# Learned estimates of DFT results for known or invented materials

ML-hybrid DFT (HSE06) predicts that tetragonal Cu3Ca3Sr2O8 [P42/mbc, tetragonal] has a n of 2.10.

ML-hybrid DFT (HSE06) gives Sm3MnInS7 [P63] a n of 2.53.

ML-HSE06, on the structure from r²SCAN+U, of the electrons alone, at long wavelengths gives NdMoO3 [R-3m] a n of 2.37.

ML-r²SCAN+rVV10 and HSE06 predicts that rhombohedral GdLiTe2 [R-3m, rhombohedral] has a n of 2.75.